Surrogate-model predictions

- Na(110) [Im-3m]/Pr(0001) [P63/mmc] interface: surrogate r2SCAN+rVV10 work of separation 0.8 J/m²
- Pt(110) [Fm-3m]/Sb2AsS2(20-1) [C2/m] interface: surrogate r2SCAN+rVV10 (remark: this method failed a lab check: work of separation) work of separation 2.4 J/m²